amorphous aluminum oxynitride (N/(N+O) = 0.35) by an ML model of a learned potential → density ρ 3.00 g/cm3
Zn₀.₂₅Cd₀.₇₅S₀.₈₁₂₅Se₀.₁₈₇₅/GaAsSb (68.75% Sb) heterostructure, coherently strained to (110)-oriented InP by ML-HSE06 + spin-orbit coupling (remark: this method failed a lab check) → conduction-band edge of GaAs₀.₃₁₂₅Sb₀.₆₈₇₅ above that of Zn₀.₂₅Cd₀.₇₅S₀.₈₁₂₅Se₀.₁₈₇₅ 0.52 eV
V₅S₆ in P3̄1c by ML-DFT-HSE06 → predicted bandgap 0.55 eV
Y₅Tl₂Sb in I4/mcm by ML-DFT-r2SCAN → rigidity modulus 33.4 GPa